Estimated by a model fitted to DFT

## thallium(0001) deposited on vanadium nitride (110)
estimated r2SCAN+rVV10 results
remark: this method has passed no lab check, and failed one on pairs that react
work of separation (WoS): 1.45 J m-2

## film of P4/mbm Hf3Ge2(110) on Cmc2_1 Ge2ON2(100)
estimated r2SCAN+rVV10 results
remark: this method failed a lab check: work of separation
work of interfacial separation: 3.98 J m-2

## film of I4/mcm titanium diantimonide (101) on P4_2/mnm titanium dioxide (110)
estimated r2SCAN+rVV10 results
remark: this method failed a lab check: work of separation
work of interfacial separation: 0.92 J m-2

## CuAu(101) deposited on anatase-type titanium dioxide (001)
estimated r2SCAN+rVV10 results
remark: this method failed a lab check: a work of adhesion's change between two substrates
work of separation (WoS): 0.87 J m-2

## film of P-3m1 CaMg2Sb2(0001) on P6_3/mmc potassium antimonide (0001)
estimated r2SCAN+rVV10 results
work of interfacial separation: 0.52 J m-2

## film of Fm-3m copper(100) on Pm-3m TmIn3(110)
estimated r2SCAN+rVV10 results
work of interfacial separation: 2.39 J m-2

## film of Pm-3n trimolybdenum silicide (110) on Fd-3m silicon(110)
estimated r2SCAN+rVV10 results
remark: this method failed a lab check: work of separation
work of interfacial separation: 3.99 J m-2

## film of P6_3/mmc osmium(0001) on P6_3/mmc ruthenium(10-11)
estimated r2SCAN+rVV10 results
work of interfacial separation: 6.44 J m-2

## film of P6_3/mcm Hf5Si3(10-10) on I4_1/amd yttrium disilicide (001)
estimated r2SCAN+rVV10 results
work of interfacial separation: 3.44 J m-2

## Na(110) on TiO2(101) (anatase structure)
estimated r2SCAN+rVV10 results
remark: this method failed a lab check: a work of adhesion's change between two substrates
work of separation (WoS): 1.13 J m-2

## film of Pmmn Cu3Al(021) on I4/mcm Hf2Ge(211)
estimated r2SCAN+rVV10 results
work of interfacial separation: 3.27 J m-2

## P6222 NbSi2(0001) on P63/mmc Ho(10-11)
estimated r2SCAN+rVV10 results
work of interfacial separation: 3.12 J m-2